Surrogate-model predictions

Re(0001) on Si-ended RuSi(111) (caesium chloride structure) | ML-estimated r2SCAN+rVV10 (remark: this method has passed no lab check, and failed one on pairs that react) | work of separation: 4.29 J/m²